Estimates, from a fitted model

Columns: ML-estimated Debye temperature [K]; ML-estimated highest phonon frequency [cm⁻¹]; ML-estimated average atomic volume [Å³]
As₂BaV₂: 290 282 21.3
Fe₁.₉Eu₀.₁O₃: 551 678 10.39
LaTl₀.₀₁₂Cu₀.₃₈₈Te₂: 212 177 30.0
W₀.₉Ta₀.₁B₃: 678 957 8.68
LaCu₀.₄Ge₀.₀₁Te₁.₉₉: 213 178 29.8
B₂La₃Mn₂N₃: 354 881 14.87
TiAl₀.₄Si₀.₆Co₂ (No. 225): 515 371 12.08
Ru₂.₆C₀.₀₄SnTe₂: 228 336 19.92
Zr₁.₃₉Ni₂Sn₁.₆₁ (No. 136): 353 264 16.99
C₂FeTm (No. 129): 448 1041 11.71
CdPd₂Sb: 172 173 17.44
Hf₅Ga₂.₇Sn₀.₃: 275 249 19.64
AsAuK₂: 159 223 29.5
Ni₀.₁Co₀.₉: 447 275 11.19
Ba₂FeO₆Os: 391 723 13.22
LaNi₂P₁.₆₄Si₀.₃₆: 408 403 15.75